Estimates, from a fitted model

For each compound: ML-estimated volume per atom [Å³]; ML-estimated bulk modulus [GPa]; ML-estimated melting point [K]; ML-estimated Debye characteristic temperature [kelvin]; ML-estimated Young's modulus [GPa]
CoRbH4, 13.5 17 584 241 27.0
K2Cs2TeS5 (P4_2/mnm), 33 16 766 169 22.6
CdPSO3F7 (P21/c), 14.0 21 497 237 25.8
AgLi3S2O8, 11.6 48 886 365 48.7
CuVSrHO5, 11.9 74 1292 404 94
ZnRbB3O3N3, 13.5 43 1089 369 65
RhP2NCl12 (P21/c), 26 9 332 159 12.8
IrMn2P6, 14.2 160 1537 563 294
DyH4C6BrO, 13.0 18 757 240 24.4
ZrTiCuS5, 19.3 72 1385 319 75
FeH6C6Se2N2Cl2, 13.9 14 560 230 18.8
CdRb6I8 (Fm-3m), 47 11 799 106 13.8
Cs0.8Rb0.2VCl3, 27 20 1035 189 26.6
Sc2Ba9O12, 19.0 80 2016 308 105
K6Ge3O9, 17.2 47 1267 333 54
Li7CrBr8Cl2, 22 24 777 227 30.9
CaNiO2 (Cmcm), 11.8 120 2029 510 179
ZnMgTe2, 30 43 1323 207 44.2
CuNdGe, 21 90 1529 303 119
TbB2Ir3, 13.2 270 2493 401 330
HoGd2O4Cl, 16.6 100 2301 326 119
GeCsTaO5, 16.0 80 1639 347 123
HoPtGe, 18.9 140 1983 267 153
Ag2F9O2, 13.8 15 355 188 21.7